Predictions of a model fitted to DFT for known or invented materials (not first-principles results)

Calculations on Co1 Ir4 O1 Sn2(001) surface (P2/m) with ML-DFT-r2SCAN yield a WF of 5.3 eV.
Calculations on Bi9 Mg1 Pd9 Sb1(110) surface (P4/mmm) with ML-DFT-r2SCAN yield a WF of 4.3 eV.
With ML-r²SCAN+D4, we obtain for S1 Sc1 Se1 Zr1(01-12) surface (R3m) a WF of 3.4 eV.
With ML-DFT-r2SCAN, we obtain for C5 Fe4 Y3(10-10) surface (P-3m1) a WF of 3.0 eV.